Estimates, from a fitted model

# ML-estimated forbidden gap [electron volts]; ML-estimated thermal conductivity [W/(m K)]; ML-estimated volume per atom [Å³]; ML-estimated formation enthalpy [eV per atom]; ML-estimated melting point [K]
hexagonal Sc₀.₅₂B₀.₄₈N [P6₃mc], 3.22 21.1 9.97 -1.41 1957
Cs₄Ag₃Bi₉S₁₇, 1.03 0.451 27.8 -0.54 1058
Ba0.5SrMo2Pb0.5O8, 3.73 2.04 15.08 -2.43 1556
Ba(MgN)2 [P-3m1], 2.32 4.77 15.91 -0.85 1596
PrTmGe₂Te₅, 0.42 0.61 29.3 -0.94 1276
LaZnAs₀.₅P₀.₅O, 1.51 2.85 18.52 -2.05 1880
LiYbP₃.₄As₀.₆O₁₂, 4.08 3.55 12.36 -2.68 1338
CaTeS₃, 1.89 1.25 25.2 -0.96 919